Estimates for ideal, clean interfaces

| Formula | Method | Work of separation [J/m2] |
|---|---|---|
| hexagonal Nd(0001) on top of cubic SrPd2(111) | ML-r²SCAN+rVV10 | 1.92 |
| tetragonal Sn(110) on top of orthorhombic FeAl6(100) | ML-r²SCAN+rVV10 | 1.48 |